Surrogate-model predictions for possibly hypothetical materials (not calculations)

[ML-r2SCAN shifted to the HSE06 gap] KCuSiF7 (space group Cmcm, orthorhombic): RI at 589 nm (along c) = 1.4
[ML-r2SCAN+rVV10 shifted to the HSE06 gap] FrNa2Ag3SbAs (space group P21/c): RI at 589 nm (along c) = 3.8
[ML-r2SCAN shifted to the HSE06 gap + SOC] ordered K0.8Li0.2F (space group I4/m, tetragonal): RI at 589 nm (along c) = 1.4
[ML-r2SCAN shifted to the HSE06 gap] LuScAl2O6 (space group Pmc21, orthorhombic): RI at 589 nm (along c) = 1.9
[ML-r2SCAN shifted to the HSE06 gap] AlNbO4 (space group Cmcm, orthorhombic): RI at 589 nm (along c) = 2.0
[ML-r2SCAN+rVV10 shifted to the HSE06 gap] POF3 (space group Pnma, orthorhombic): RI at 589 nm (along c) = 1.4
[ML-r2SCAN+rVV10 shifted to the HSE06 gap] C3Cs2O4 (space group P41212): RI at 589 nm (along c) = 1.6
[ML-r2SCAN shifted to the HSE06 gap + SOC] RaBi2SnO6 (space group R3, rhombohedral): RI at 589 nm (along c) = 2.3
[ML-r2SCAN shifted to the HSE06 gap + SOC] YbAs3O6 (space group R-3, rhombohedral): RI at 589 nm (along c) = 1.9
[ML-r2SCAN+rVV10 shifted to the HSE06 gap] KTbSe2 (space group R-3m): RI at 589 nm (along c) = 2.3
[ML-r2SCAN+U shifted to the HSE06 gap] RbV(SO4)2 (space group R-3): RI at 589 nm (along c) = 1.7
[ML-r2SCAN+rVV10 shifted to the HSE06 gap] RbCuZrSe3 (space group P21/m, monoclinic): RI at 589 nm (along c) = 3.0